Estimated by a model fitted to DFT

I4/mmm SrGa4(101) on Cmcm Zr3AlN(001)
functional: ML-predicted r2SCAN+rVV10
ideal work of separation (W_sep): 2.59 J/m²

tetragonal MnO2 (100) with a tetragonal CdSnAs2 (110) overlayer
functional: ML-predicted r2SCAN+rVV10
ideal work of separation (W_sep): 1.15 J/m²

P6/mmm CoSn(20-21) on P63/mmc Ta3AlC2(0001)
functional: ML-predicted r2SCAN+rVV10
ideal work of separation (W_sep): 3.97 J/m²

tetragonal Zr3Te (110) with a cubic ScSb (100) overlayer
functional: ML-predicted r2SCAN+rVV10
ideal work of separation (W_sep): 2.22 J/m²